Estimates for ideal, clean interfaces

chromium(110) on barium fluoride (110)
functional: ML-r2SCAN+rVV10
remark: this method failed a lab check: a work of adhesion's change between two substrates
work of separation W_sep: 0.63 J m-2

dysprosium dihydride (111)/iridium oxide (100) interface
functional: ML-r2SCAN+rVV10
work of separation W_sep: 4.41 J m-2

Pm-3m YPd3(111) on I41/amd Sn(100)
functional: ML-r2SCAN+rVV10
work of separation W_sep: 2.28 J m-2

I4/mmm TiAl3(101) on P42/mnm MoO2(101)
functional: ML-r2SCAN+rVV10
work of separation W_sep: 3.31 J m-2

Nb4O5(101)/Zr2Ni(101) interface
functional: ML-r2SCAN+rVV10
work of separation W_sep: 3.77 J m-2

bismuth selenide (0001)/tetragonal hafnium oxide (100) interface
functional: ML-r2SCAN+rVV10
work of separation W_sep: 0.49 J m-2

Ce(111) on W-ended W2B(001) (CuAl2 structure)
functional: ML-r2SCAN+rVV10
remark: this method has passed no lab check, and failed one on pairs that react
work of separation W_sep: 3.93 J m-2

Pa-3 PdAs2(100) on Pm-3m YbIn(100)
functional: ML-r2SCAN+rVV10
work of separation W_sep: 2.4 J m-2